crystal & space group & system & method & remark & result \\
\hline
(111) Be₃Te₈SeO₁₆F₁₂ surface & No. 6 & from the bulk band edges & ML-HSE06 hybrid DFT & - & ionization potential 8.34 eV \\
amorphous Hf0.6Si0.4O1.22N0.52 on GaN & - & - & ML-r²SCAN with hybrid band edges & a learned potential made the glass; this method failed a lab check & CBM of Hf₀.₆Si₀.₄O₁.₂₂N₀.₅₂ relative to GaN 1.91 eV \\
amorphous Si39In19Ga42 & - & - & ML-r²SCAN+rVV10 & a learned potential made the glass & modulus of elasticity in tension 74 GPa \\
zinc phosphinate & No. 51 & - & ML-HSE06 hybrid DFT & - & estimated VBM–CBM gap 6.26 eV \\
TiGeWO6 & Cmmm & (010) surface & ML-DFT (PBEsol) & - & γ_surf 0.82 J/m² \\
YInS2 & P63/mmc & S on Y's site & ML-r²SCAN+rVV10 with HSE06 band edges & further charges may be stable & charge-state transition level (0/−) referenced to the VBM 0.04 eV \\
SrNi6In3Sb & P-6m2 & neutral Sb vacancy, Sb-rich & ML-r2SCAN meta-GGA & - & energy of formation 2.79 eV \\
monolayer MoSi2N4 on HfN(100) & - & - & ML-r²SCAN+rVV10 & - & unrelaxed work of separation W_sep 0.83 J/m² \\
CaTa₂Ru₃ & No. 123 & - & ML-r2SCAN meta-GGA & - & bulk modulus B0 155 GPa \\
Pm-3m TbHg(110) on Pbca PdSe2(001) & - & - & ML-r²SCAN+rVV10 with HSE06 band edges & this method failed a lab check; 4f levels left out & Schottky barrier to the conduction band 0.31 eV \\
LaPdSn₃ & No. 107 & - & ML-r2SCAN meta-GGA & - & resistivity ρ at 300 K 29.2 μΩ·cm \\
Rb₂SnTe₄ & No. 2 & - & ML-r²SCAN+rVV10 & - & electron effective mass m* 0.67 m_e \\
BiGaO₃ & No. 2 & - & ML-HSE06 hybrid DFT & - & optical dielectric constant 4.39 \\
Ti₃Co₂Cu & No. 65 & - & ML-r2SCAN meta-GGA & - & formation energy -0.26 eV atom⁻¹ \\
Pd₃Sn/InAlAs₂(001) interface & - & - & ML-r²SCAN with HSE06 band edges & this method failed a lab check & Schottky barrier to the conduction band 0.62 eV \\
amorphous La54Co46 oxide & - & - & ML-r²SCAN+rVV10 & a learned potential made the glass & mass density 6.10 g/cc \\